cubic Co(111)/cubic LaRh₂(100) interface, coincidence cell 2 | ML-r2SCAN+rVV10 (remark: this method failed a lab check) | work of separation (WoS): 3.4 J m-2
Hf₆La in P4/nbm, (201)-oriented surface | ML-DFT-r2SCAN | surface formation energy: 1.6 J m-2